Machine-learning estimates, not calculations

* zinc-blende GaAs (space group F-43m), Si on As's site next to interstitial Mn: ML-predicted hybrid DFT (HSE06) E_b ((Si_As-Mn_i)′ from Si_As′ + Mn_i^×, positive means attraction) 0.19 eV
* alpha-Al2O3 (space group R-3c), Cd on Al's site next to Ga on Al's site: estimated hybrid DFT (HSE06) E_b (neutral defects, positive means attraction) 0.05 eV
* zircon-type ZrSiO4, F_i-S_O pair: ML-hybrid DFT (HSE06) E_b (E_F = E_v + E_g/2, positive means attraction) 0.4 eV
* monoclinic HfO2 (space group P2_1/c, monoclinic), Y_Hf-S_O pair: ML-hybrid DFT (HSE06) E_b (neutral defects, positive means attraction) 1.61 eV
* cubic BN (space group F-43m, cubic), Ti_B-S_N pair: estimated hybrid DFT (HSE06) E_b (p-type limit, E_F = E_v, positive means attraction) -1.16 eV
* alpha-GaN, La_Ga-Be_Ga pair: estimated hybrid DFT (HSE06) E_b (neutral defects, positive means attraction) 0.86 eV
* wurtzite AlN (space group P63mc), Ti on Al's site next to interstitial Co: ML-hybrid DFT (HSE06) E_b (p-type limit, E_F = E_v, positive means attraction) -1.32 eV
* β-Si3N4, H_i-Ta_Si pair: estimated hybrid DFT (HSE06) E_b (neutral defects, positive means attraction) 3.05 eV
* 4H-SiC (space group P63mc), vanadium (V, which isn't a vacancy) on Si's site next to interstitial Cr: surrogate hybrid DFT (HSE06) E_b ((vanadium_Si-Cr_i)^•• from vanadium_Si^• + Cr_i^•, positive means attraction) 0.79 eV
* monoclinic ordered Hf0.5Zr0.5O2 (space group Pc, monoclinic), Y_Zr-Mn_Hf pair, an ordered alloy: surrogate hybrid DFT (HSE06) E_b ((Mn_Hf-Y_Zr)^× from Mn_Hf^• + Y_Zr′, positive means attraction) 0.31 eV
* rhombohedral LaAlO3 (space group R-3c), Mg on Al's site next to Na on La's site: ML-predicted hybrid DFT (HSE06) E_b (E_F = E_v + E_g/2, positive means attraction) -0.26 eV
* tetragonal GeO2, H_i-Cu_i pair: ML-predicted hybrid DFT (HSE06) E_b ((Cu_i-H_i)^•• from Cu_i^• + H_i^•, positive means attraction) -0.03 eV
* rutile SnO2 (space group P42/mnm), Cl on O's site next to N on O's site: ML-hybrid DFT (HSE06) E_b (E_F = E_v + E_g/2, positive means attraction) 0.13 eV
* zinc blende InP (space group F-43m, cubic), Si_In-Cu_In pair: estimated hybrid DFT (HSE06) E_b ((Cu_In-Si_In)^• from Cu_In^× + Si_In^•, positive means attraction) 0.2 eV
* quartz (SiO2) (space group P3_221, trigonal), Nb_Si-Al_Si pair: ML-estimated hybrid DFT (HSE06) E_b ((Al_Si-Nb_Si)^• from Al_Si^× + Nb_Si^•, positive means attraction) 0.32 eV
* alpha-Ge, Ti_Ge-Ca_Ge pair: ML-hybrid DFT (HSE06) E_b (neutral defects, positive means attraction) 0.5 eV
* CuAu-type In0.5Ga0.5As, Ti_Ga-In_As pair, an ordered alloy: ML-estimated hybrid DFT (HSE06) E_b ((In_As-Ti_Ga)^× from In_As′ + Ti_Ga^•, positive means attraction) 0.69 eV
* monoclinic ZrO2 (space group P2_1/c, monoclinic), V_Zr-N_O pair: estimated hybrid DFT (HSE06) E_b (Fermi level at the host's own trapped hole's level, positive means attraction) 3.8 eV
* wurtzite BeO (space group P63mc), Re on Be's site next to Zr on Be's site: ML-predicted hybrid DFT (HSE06) E_b (neutral defects, positive means attraction) 1.92 eV
* cubic BAs (space group F-43m), Mg on B's site next to Ti on B's site: surrogate hybrid DFT (HSE06) E_b ((Mg_B-Ti_B)^× from Mg_B′ + Ti_B^•, positive means attraction) 0.49 eV
* bixbyite Sc2O3, Li_Sc-C_Sc pair: ML-hybrid DFT (HSE06) E_b ((C_Sc-Li_Sc)^•• from C_Sc^• + Li_Sc^•, positive means attraction) 1.28 eV
* InGaZnO4 (space group P2/m), B on In's site next to Br on O's site, an ordered alloy: ML-predicted hybrid DFT (HSE06) E_b (p-type limit, E_F = E_v, positive means attraction) 1.19 eV
* diamond cubic Si, Si_i-K_i pair: ML-estimated hybrid DFT (HSE06) E_b ((K_i-Si_i)^••• from K_i^• + Si_i^••, positive means attraction) -0.37 eV
* antiferrodistortive SrTiO3, Re_Ti-Al_Ti pair: surrogate hybrid DFT (HSE06) E_b ((Al_Ti-Re_Ti)′ from Al_Ti′ + Re_Ti^×, positive means attraction) -0.02 eV